# Surrogate-model predictions for possibly hypothetical materials (not calculations)

We ran ML-r²SCAN on the Y-V-Rh compound Y5VRh4 in P4/mmm and found that its small-sphere absorption in water over the 400–700 nm range is 21.4 μm²/μm³.
We ran ML-r2SCAN+rVV10 on Al8BC5 in P-1 and found that its small-sphere absorption in water over the 400–700 nm range is 4.51 μm²/μm³.
We ran ML-r²SCAN on the Y-Mg-Cu compound Y6Mg23Cu in Fm-3m and found that its small-sphere absorption in water over the 400–700 nm range is 16.0 μm²/μm³.
We ran ML-r²SCAN on Ca3Rh8Ge in R3m and found that its small-sphere absorption in water over the 400–700 nm range is 15.6 μm²/μm³.
When GaInSb4Se in Cmcm is calculated with ML-r²SCAN, the small-sphere absorption in water over the 400–700 nm range is 11.5 μm²/μm³.
We ran ML-r²SCAN on SnVTe2 in R-3m and found that its small-sphere absorption in water over the 400–700 nm range is 15.5 μm²/μm³.
We ran ML-r²SCAN on As7In8N in F-43m and found that its small-sphere absorption in water over the 400–700 nm range is 6.59 μm²/μm³.
When the Sc-Mn-Rh compound Sc2MnRh in Fm-3m is calculated with ML-r²SCAN, the small-sphere absorption in water over the 400–700 nm range is 19.7 μm²/μm³.
When PdIn6 in P4/mmm is calculated with ML-r²SCAN, the small-sphere absorption in water over the 400–700 nm range is 6.70 μm²/μm³.
When GaP2Pd4U in R-3m is calculated with ML-r²SCAN, the small-sphere absorption in water over the 400–700 nm range is 17.7 μm²/μm³.
We ran ML-r²SCAN on SrRu3O9 in P6/mmm and found that its small-sphere absorption in water over the 400–700 nm range is 25.0 μm²/μm³.
We ran ML-r²SCAN on the La-Y-Ag compound LaY5Ag6 in Cmmm and found that its small-sphere absorption in water over the 400–700 nm range is 31.4 μm²/μm³.
When the Sr-Zn-Rh compound Sr3Zn3Rh2 in Cmcm is calculated with ML-r²SCAN, the small-sphere absorption in water over the 400–700 nm range is 22.1 μm²/μm³.
We ran ML-r²SCAN on the Rh-Sc-Pt compound Rh3ScPt4 in P4/mmm and found that its small-sphere absorption in water over the 400–700 nm range is 11.7 μm²/μm³.
We ran ML-r2SCAN+rVV10 on BrF3Np3Th in Cm and found that its small-sphere absorption in water over the 400–700 nm range is 21.1 μm²/μm³.
When Rh5AgGa6 in Immm is calculated with ML-r²SCAN, the small-sphere absorption in water over the 400–700 nm range is 18.4 μm²/μm³.